Machine-learning estimates, not calculations

crystal & space group & case & functional & result \\
\hline
wurtzite GaN & P63mc & S on N's site next to interstitial Li & surrogate HSE & pair binding energy (positive = bound) for S$_\text{N}^{1+}$ + Li$_\text{i}^{1+}$ -> (S$_\text{N}$-Li$_\text{i}$)$^{2+}$ -0.42 eV \\
HfO$_{2}$ & Pca2$_{1}$ & Mg$_\text{Hf}$-Li$_\text{i}$ pair & surrogate HSE & pair binding energy (positive = bound) for Mg$_\text{Hf}^{2-}$ + Li$_\text{i}^{1-}$ -> (Mg$_\text{Hf}$-Li$_\text{i}$)$^{3-}$ 0.18 eV \\